# Values estimated by a neural network (not first-principles results)

formula; symmetry; case; method; result
Mg2SiSe4; I-42m; -; ML-r²SCAN+rVV10; mean electron mass 0.61 electron masses
gadolinium titanium silicide (Gd2Ti3Si4); Pnma; -; ML-r²SCAN; energy of formation -0.81 eV per atom
RaMg(CO3)2; R-3m; -; ML-r²SCAN; shear modulus 33.0 GPa
Mg2Rh2Sb; C2/c; (111) surface; ML-RPBE; adsorption energy of N by RPBE 0.27 eV
Os(0001)/CeO2(110); -; -; ML-r²SCAN+rVV10 with HSE06 band edges; electron barrier 0.83 eV
ordered AlP0.125As0.875; F-43m; -; ML-r²SCANh; static permittivity 9.8
CeGdCu2O2S2; P4mm; -; ML-r²SCAN; bulk modulus 98 GPa
Li8Mn7P4O23; I-4m2; -; ML-r²SCAN+U; hole mass 11.5 m_e